Surrogate-model predictions

## Th3Sb4(110) (I-43d) deposited on RuSi(110) (P213)
ML-r2SCAN+rVV10 results
work of separation: 2.56 J/m²

## RhSi(100) (P213) deposited on Co2FeAl(111) (Fm-3m)
ML-r2SCAN+rVV10 results
work of separation: 3.98 J/m²

## BAs(111)A (F-43m) deposited on CaIn2P2(0001) (P63/mmc)
ML-r2SCAN+rVV10 results
work of separation: 1.4 J/m²

## MgPd(100) (Pm-3m) deposited on RuO2(101) (P42/mnm)
ML-r2SCAN+rVV10 results
work of separation: 2.82 J/m²

## NiSb2(101) (Pnnm) deposited on BaAl2O4(0001) (P6322)
ML-r2SCAN+rVV10 results
remark: this method failed a lab check: work of separation
work of separation: 0.58 J/m²

## CaTi2O4(021) (Cmcm) deposited on TaN(100) (Fm-3m)
ML-r2SCAN+rVV10 results
work of separation: 2.88 J/m²

## LiPb(11-20) (R-3m) deposited on ScSe(100) (Fm-3m)
ML-r2SCAN+rVV10 results
work of separation: 0.61 J/m²

## TiAl(001) (P4/mmm) deposited on GaAs(110) (F-43m)
ML-r2SCAN+rVV10 results
remark: this method failed a lab check: work of separation
work of separation: 3.17 J/m²

## HfO2(101) (P42/nmc) deposited on TcP3(100) (Pnma)
ML-r2SCAN+rVV10 results
work of separation: 0.86 J/m²

## LiBr(110) (Fm-3m) deposited on V2MoO8(010) (Cmm2)
ML-r2SCAN+rVV10 results
work of separation: 0.55 J/m²

## HfO2(210) (Pca21) deposited on B6O(01-12) (R-3m)
ML-r2SCAN+rVV10 results
work of separation: 2.88 J/m²

## Ag(111) on CaO(110)
ML-r2SCAN+rVV10 results
remark: this method failed a lab check: a work of adhesion's change between two substrates
work of separation: 1.21 J/m²

## HoMg(100) (Pm-3m) deposited on ScAl3(100) (Pm-3m)
ML-r2SCAN+rVV10 results
work of separation: 2.49 J/m²

## Pm-3m ZrRh3(111) on I41/amd ScPO4(110)
ML-r2SCAN+rVV10 results
remark: this method failed a lab check: work of separation
work of separation: 1.47 J/m²

## DyH2(111) (Fm-3m) deposited on ScB2(0001) (P6/mmm)
ML-r2SCAN+rVV10 results
work of separation: 3.18 J/m²

## Pm-3m LaPd3(110) on P-6m2 WN(10-10)
ML-r2SCAN+rVV10 results
work of separation: 2.21 J/m²

## ScVO4(100) (I41/amd) deposited on GaGeTe(0001) (R-3m)
ML-r2SCAN+rVV10 results
work of separation: 0.3 J/m²

## I4/mmm HfH2(101) on P42/mnm TiO2(110)
ML-r2SCAN+rVV10 results
remark: this method failed a lab check: work of separation
work of separation: 1.69 J/m²

## R-3m PtCoO2(01-12) on Cmc21 Ag2GeS3(110)
ML-r2SCAN+rVV10 results
remark: this method failed a lab check: work of separation
work of separation: 1.23 J/m²

## TiSi(210) (Pnma) deposited on Ta3Al2C(100) (P4132)
ML-r2SCAN+rVV10 results
work of separation: 3.4 J/m²

## C2/m Al2O3(100) on I4mm Pb2ZrTiO6(100) [perovskite (110)]
ML-r2SCAN+rVV10 results
work of separation: 0.85 J/m²

## P6/mmm MgB2(10-11) on Pm-3m Ti3InN(100)
ML-r2SCAN+rVV10 results
work of separation: 3.17 J/m²

## Cu2S(100) (P43212) deposited on MoO3(100) (Pnma)
ML-r2SCAN+rVV10 results
work of separation: 0.48 J/m²

## Ca(001) on La2O3(0001)
ML-r2SCAN+rVV10 results
remark: this method failed a lab check: a work of adhesion's change between two substrates
work of separation: 1.07 J/m²